Values estimated by a neural network for possibly hypothetical materials.

When the (113) surface of K2TaNiAs2 (space group P-4m2) is calculated with ML-r2SCAN+rVV10, the surface energy is 0.38 J m⁻². We ran ML-r2SCAN+rVV10 on InLa$_5$Se$_2$S$_2$ (space group C2) and found that its shear modulus is 35.1 GPa. We ran ML-r2SCAN+rVV10 on BL YSe$_2$ (remark: this method failed a lab check) and found that its separation energy per unit area is 0.349 J m⁻². When PtSe$_2$ monolayer/HfTe$_2$ is calculated with ML-r2SCAN+rVV10, the unrelaxed separation energy per unit area is 0.25 J m⁻². We ran ML-r2SCAN with HSE06 band edges on Nb$_3$Au$_2$ on an AlN(0001) substrate (remark: this method failed a lab check) and found that its E$_c$ − E$_F$ at the interface is 2.51 eV. We ran ML-r²SCAN on InV$_4$Li$_2$Se$_{10}$ (space group F$\bar{4}$3m) (remark: without LO-TO splitting) and found that its top zone-centre optical mode is 359 cm^-1. When WInZn$_2$O$_6$ (space group P1) is calculated with ML-r2SCAN+U and HSE06, the static ε$_r$ is 24.5. When α-In$_2$Se$_3$ monolayer (tetrahedral In down)/Ga(010) is calculated with ML-r2SCAN+rVV10, the unrelaxed separation energy per unit area is 0.47 J m⁻².